Surrogate-model predictions for materials that may not exist

[ML-r2SCAN meta-GGA] tetragonal PtYSi (I41md, tetragonal): cohesive energy of the solid = 6.1 eV/atom
[ML-r2SCAN meta-GGA] tetragonal Ba2Si8PdPt7 (I4/m, tetragonal): cohesive energy of the solid = 5.6 eV/atom
[ML-r2SCAN meta-GGA] Li3TaCu2Ru2O9 (P-4): cohesive energy of the solid = 5.2 eV/atom
[ML-r2SCAN meta-GGA] tetragonal Ga2PdSc5 (I4/mcm, tetragonal): cohesive energy of the solid = 4.3 eV/atom
[ML-r2SCAN meta-GGA] orthorhombic Ta29AsN50 (Amm2, orthorhombic): cohesive energy of the solid = 7.1 eV/atom
[ML-r2SCAN meta-GGA] triclinic Ag2As3Bi (P-1, triclinic): cohesive energy of the solid = 2.7 eV/atom
[ML-r2SCAN meta-GGA] hexagonal Mg5Si3 (P63/mcm, hexagonal): cohesive energy of the solid = 2.9 eV/atom
[ML-r2SCAN meta-GGA] triclinic Ag6As3Pb4O5F19 (P-1, triclinic): cohesive energy of the solid = 3.7 eV/atom
[ML-r2SCAN meta-GGA] tetragonal WInMnO6 (P42nm, tetragonal): cohesive energy of the solid = 5.5 eV/atom
[ML-r2SCAN meta-GGA] tetragonal Ga2LaGe (P4/mmm, tetragonal): cohesive energy of the solid = 3.8 eV/atom
[ML-r²SCAN+rVV10] rhombohedral LaLi2CsI6 (R-3, rhombohedral): cohesive energy of the solid = 3.2 eV/atom
[ML-r2SCAN meta-GGA] tetragonal GaCuTa (I4/mmm, tetragonal): cohesive energy of the solid = 5.1 eV/atom
[ML-r2SCAN meta-GGA] Sc6WN8 (Fm-3m): cohesive energy of the solid = 6.5 eV/atom
[ML-r2SCAN meta-GGA] SrRu2GeAs (I4mm): cohesive energy of the solid = 4.9 eV/atom
[ML-r²SCAN+rVV10] C12H12Cl2AuN4O10 (P-1): cohesive energy of the solid = 4.5 eV/atom
[ML-r²SCAN+rVV10] monoclinic Mo6MnTe6 (C2/m, monoclinic): cohesive energy of the solid = 4.5 eV/atom
[ML-r²SCAN+rVV10] monoclinic MoO2Cl (Cm, monoclinic): cohesive energy of the solid = 5.0 eV/atom
[ML-r2SCAN meta-GGA] orthorhombic V6TeAl (Amm2, orthorhombic): cohesive energy of the solid = 4.4 eV/atom
[ML-r2SCAN meta-GGA] Ba5Ga2N4 (Cmce): cohesive energy of the solid = 3.9 eV/atom
[ML-r2SCAN meta-GGA] Bi7Mo3O18 (Cm): cohesive energy of the solid = 4.6 eV/atom
[ML-r2SCAN meta-GGA] Rb3ReH6 (Fm-3m): cohesive energy of the solid = 2.6 eV/atom
[ML-r2SCAN meta-GGA] Mn4Ir3Al (P4/mmm): cohesive energy of the solid = 5.3 eV/atom
[ML-r2SCAN meta-GGA] cubic Zr3CaN4 (Pm-3m, cubic): cohesive energy of the solid = 6.7 eV/atom
[ML-r²SCAN+rVV10] rhombohedral AgK3Te2 (R-3c, rhombohedral): cohesive energy of the solid = 2.7 eV/atom
[ML-r²SCAN+rVV10] LiPb3Se3I (Pm-3m): cohesive energy of the solid = 3.3 eV/atom
[ML-r2SCAN meta-GGA] YSc2Ga24Sb6 (C2/m): cohesive energy of the solid = 3.0 eV/atom
[ML-r²SCAN+rVV10] monoclinic Cu3Co2Sb2As2 (P21, monoclinic): cohesive energy of the solid = 3.8 eV/atom
[ML-r2SCAN meta-GGA] La4Mn10Si9Bi2 (Fmmm): cohesive energy of the solid = 4.3 eV/atom
[ML-r2SCAN meta-GGA] monoclinic Mo2Zn4Hf2Sr4AsN (C2/m, monoclinic): cohesive energy of the solid = 3.7 eV/atom
[ML-r2SCAN meta-GGA] orthorhombic IrScSi (Pnma, orthorhombic): cohesive energy of the solid = 6.5 eV/atom
[ML-r2SCAN meta-GGA] rhombohedral TiY4Si3O14 (R-3m, rhombohedral): cohesive energy of the solid = 6.9 eV/atom
[ML-r2SCAN meta-GGA] monoclinic MgNi2GeO4 (P21/c, monoclinic): cohesive energy of the solid = 4.9 eV/atom